# Learned estimates of DFT results for real and hypothetical materials (not calculations)

Tb3Gd3Nb2O14 in C2/c, No. 15 / ML-r²SCAN / high-frequency relative permittivity: 4.6
amorphous B76Ca13Ni6Ti5 oxide / ML-r²SCAN (remark: a learned potential made the glass) / static dielectric constant ε0: 5.9